Machine-learning estimates, not calculations

Sr(111) in contact with Mo2C(101) (ζ-Fe2N structure); ML-predicted r2SCAN+rVV10 (remark: this method has passed no lab check, and failed one on pairs that react); work of interfacial separation per unit area: 2.16 J m-2
cubic CoAl(110)/cubic SrMg(110); ML-predicted r2SCAN+rVV10; interface separation energy: 2.11 J m-2
V(110) in contact with NaTaO3(010) (orthorhombic perovskite structure); ML-predicted r2SCAN+rVV10 (remark: this method failed a lab check: a work of adhesion's change between two substrates); work of interfacial separation per unit area: 1.23 J m-2
tetragonal YSi2(001)/orthorhombic SrNbO3(010); ML-predicted r2SCAN+rVV10; interface separation energy: 2.29 J m-2